Calculated results with some random noise added

compound, case, method, result
monoclinic HfO2, C at a site normally held by O adjacent to La occupying one Hf site, approximate HSE06, +2/0 level relative to the VBM 3.24 eV
4H-SiC, extra F atom between lattice sites directly beside the Sc-on-Si substitution, approximate HSE06, transition level above valence band (0/-2) 1.89 eV